Estimates, from a fitted model

Columns: ML-estimated band gap E_g [eV]; ML-estimated Debye temperature [K]
Ga1.94Fe0.06O3 is 4.40 560
Tl$_2$Te$_{0.97}$Se$_{0.03}$Br$_6$ is 2.04 120
Dy3Al0.5Si0.3Ge0.7S7 is 2.57 300
strontium vanadium oxide Sr$_5$V$_4$O$_{15}$ is 3.34 380
SrAg$_2$GeTe$_4$ is 0.83 150
BaOTeZn is 2.64 210
Ge$_{2.99}$Sn$_{0.01}$N$_4$ is 3.14 610
CsYZn0.8Cd0.2Se3 is 2.46 180
cesium zirconium tungsten oxide CsZr$_{0.6}$W$_{1.4}$O$_6$ is 3.49 290
cesium rubidium tin iodide Cs$_{0.89}$Rb$_{0.11}$SnI$_3$ is 1.31 120
lead gallium telluride PbGa$_2$Te$_4$ [R$\bar{3}$m] is 0.76 170
cobalt nickel sulfide Co$_{0.95}$Ni$_{0.05}$S$_{1.33}$ [Fd$\bar{3}$m] is 0.30 430
Ba$_{0.15}$Cu$_{0.85}$O$_3$Sr$_2$ [Immm] is 1.51 430
Cs$_2$Sn(AsSe$_3$)$_2$ is 1.48 150
Tb(TlTe)$_3$ is 0.71 130
Ca3Si3H2S10 is 4.02 330